Machine-learning estimates for real and hypothetical materials (not first-principles results):

As in R-3m, rhombohedral, Si at infinite dilution
functional: ML-r²SCAN+rVV10
enthalpy of dissolution of the solute from its elemental form: 0.36 eV

B2 Ba2 Ca1 Se6 in R-3m, rhombohedral, Be replacing B
functional: ML-HSE06 hybrid DFT
remark: further charges may be stable
(0/1-) acceptor level above the valence band: 0.38 eV